Estimated by a model fitted to DFT

CuAu-I ordered In₀.₅Ga₀.₅As, C substitutional on Ga complexed with Cl in an interstitial position (C_Ga–Clᵢ), ordered alloy structure / ML-estimated hybrid DFT (HSE06) / complex binding energy for EF at midgap (> 0 is attractive) 0.78 eV
θ-alumina, Re interstitial migration, 2+ charge state / ML-estimated DFT (r2SCAN) / migration barrier 1.34 eV
α-quartz silica, Br interstitial migration, 1- charge state / ML-estimated DFT (r2SCAN) / migration barrier 0.24 eV
ordered Hf₀.₅Zr₀.₅O₂ (Pc), Ba substitutional on Zr complexed with a C substitutional on O (Ba_Zr–C_O), ordered alloy structure / estimated hybrid DFT (HSE06) (remark: shallow levels aren't counted) / (0/-2) defect level above the top of the valence band 3.47 eV
Si2N2O (Cmc21), As on O's site next to Na on Si's site / estimated hybrid DFT (HSE06) (remark: shallow levels aren't counted) / (+2/+1) defect level above the top of the valence band 1.15 eV
m-hafnium oxide, In substitutional on Hf complexed with a Na substitutional on Hf (In_Hf–Na_Hf) / surrogate hybrid DFT (HSE06) / complex binding energy for (In_Hf–Na_Hf) (q = -2) from In_Hf (q = -1) + Na_Hf (q = -1) (> 0 is attractive) 0.29 eV
wurtzite aluminum nitride (P6₃mc), Ge substitutional on Al complexed with Cl in an interstitial position (Ge_Al–Clᵢ) / estimated hybrid DFT (HSE06) / complex binding energy for (Ge_Al–Clᵢ) (q = 0) from Ge_Al (q = +1) + Clᵢ (q = -1) (> 0 is attractive) 0.8 eV
m-zirconia, Si substitutional on Zr complexed with C in an interstitial position (Si_Zr–Cᵢ) / ML-estimated hybrid DFT (HSE06) (remark: shallow levels aren't counted) / (0/-2) defect level below the bottom of the conduction band 1.46 eV
3C-SiC (F-43m), interstitial N next to interstitial O / ML-predicted hybrid DFT (HSE06) (remark: shallow levels aren't counted) / (+2/+1) defect level above the top of the valence band 0.25 eV
wurtzite ZnO (P63mc), Al on Zn's site next to interstitial Li / ML-predicted hybrid DFT (HSE06) / complex binding energy for EF at the CBM (> 0 is attractive) -0.59 eV
hexagonal La2O3 (P-3m1), Be on La's site next to Sn on La's site / ML-predicted hybrid DFT (HSE06) / complex binding energy for (Be_La–Sn_La) (q = +3) from Be_La (q = +2) + Sn_La (q = +1) (> 0 is attractive) 0.43 eV
rock salt zirconium nitride, V_Zr-mediated Re_Zr diffusion / ML-estimated DFT (r2SCAN) / migration barrier 3.97 eV
BeO (P63mc), As migration by the interstitial mechanism, wurtzite, charge 0 / ML-hybrid DFT (HSE06) / migration barrier 1.18 eV
zinc blende ZnSe, Br interstitial migration, 1- charge state / surrogate DFT (r2SCAN) / migration barrier 0.82 eV
bixbyite indium oxide, V_O-mediated N_O diffusion, 1- charge state / surrogate DFT (r2SCAN) / migration barrier 2.38 eV
zinc blende gallium arsenide, Cr interstitial migration, 3+ charge state / surrogate DFT (r2SCAN) / migration barrier 1.31 eV
InGaZnO4 (P2/m), Ge on Zn's site next to Hf on Zn's site, an ordered alloy / ML-hybrid DFT (HSE06) / complex binding energy for neutral pair from neutral constituents (> 0 is attractive) -0.73 eV
zinc blende boron arsenide, Be in an interstitial position complexed with Fe in an interstitial position (Beᵢ–Feᵢ) / ML-predicted hybrid DFT (HSE06) (remark: shallow levels aren't counted) / (+1/0) defect level above the top of the valence band 1.01 eV
alpha-quartz germanium dioxide, Ga substitutional on Ge complexed with a Ti substitutional on Ge (Ga_Ge–Ti_Ge) / surrogate hybrid DFT (HSE06) (remark: shallow levels aren't counted) / acceptor ionization energy (0/-1) 1.59 eV
diamond cubic Si (Fd-3m), Al on Si's site next to a vacancy of Si / surrogate hybrid DFT (HSE06) (remark: shallow levels aren't counted) / (+1/0) defect level above the top of the valence band 0.21 eV
antiferrodistortive strontium titanate, Al substitutional on Sr complexed with a P substitutional on Sr (Al_Sr–P_Sr) / estimated hybrid DFT (HSE06) (remark: shallow levels aren't counted) / (+4/+2) defect level above the top of the valence band 1.91 eV
GaP (F-43m), Zr migration by the interstitial mechanism, zinc-blende, charge +2 / ML-estimated hybrid DFT (HSE06) / migration barrier 1.79 eV
diamond (carbon), substitutional Sn dopant complexed with N in an interstitial position (Sn_C–Nᵢ) / ML-hybrid DFT (HSE06) / complex binding energy for (Sn_C–Nᵢ) (q = +1) from Sn_C (q = 0) + Nᵢ (q = +1) (> 0 is attractive) 1.13 eV
wurtzite GaN (P63mc), Fe on Ga's site next to Hf on Ga's site / ML-hybrid DFT (HSE06) / complex binding energy for neutral pair from neutral constituents (> 0 is attractive) 1.14 eV